# Estimates from a network trained on simulations (not calculations)

We ran ML-r²SCAN on Hf7Ta2O19 [P6_3/m] and found that its hole effective mass is 2.8 m₀. We ran ML-r²SCAN on Rb3TaH8 [C2/c] and found that its bulk modulus B is 17 GPa. When Cs8Zn3BeTi4O16 [P3m1] is calculated with ML-r²SCAN, the average linear thermal expansivity at T = 300 K is 13 ×10⁻⁶ K⁻¹. We ran ML-r²SCAN on WB4 [Immm] and found that its modulus of rigidity (G) is 246 GPa. When YPt2F8 [P2/m] is calculated with ML-r2SCAN+U, the estimated bandgap is 0.3 eV. When a MoN/F-terminated diamond (110) stack is calculated with ML-r2SCAN with HSE06 band edges (remark: this method failed a lab check), the n-type SBH is 1.0 eV. When the V_Ta defect in Sr4AlTaO8 [P4/mbm] is calculated with ML-r2SCAN with HSE06 band edges (remark: further charges may be stable), the acceptor ionization energy (0/−1) is 1.3 eV. When CrOCl [C2/m] is calculated with ML-r2SCAN and PBEsol+U, the static dielectric constant κ is 7. When Pb (001) in contact with Si2N2O (010) is calculated with ML-r2SCAN+rVV10 (remark: this method failed a lab check), the work of separation (WoS) is 0.8 J m⁻². When LiTa3S8 [P2_1/c] is calculated with ML-r2SCAN, quasi-harmonic to first order, the r²SCAN orientation-averaged coefficient of linear thermal expansion at 300 K is 17 ×10⁻⁶ K⁻¹. We ran ML-r²SCAN on the (20-3) surface of Na2La4(O2)5 [C2/m] and found that its valence band maximum below the vacuum level is 4.7 eV. When glassy BNO (atomic ratio B:N:O = 18:13:69, density 2.004 g/cm³) is calculated with ML-r²SCAN (remark: a learned potential made the glass), the static dielectric constant is 6.3. We ran ML-r2SCAN+rVV10 on Immm Nb3B4(001) on P63mc ZnO(10-10) (remark: this method failed a lab check) and found that its work of interfacial separation is 2.7 J m⁻². When LiCaAgGeS4 [I-4] is calculated with ML-r²SCAN, the hole effective mass is 1.0 m₀. When W3InN5 [P312] is calculated with ML-r²SCAN, the estimated bandgap is 0.0 eV. We ran ML-r2SCAN+rVV10 on a tetragonal TmOI (001)/cubic CdS (110) junction (remark: this method failed a lab check) and found that its work of interfacial separation is 0.2 J m⁻².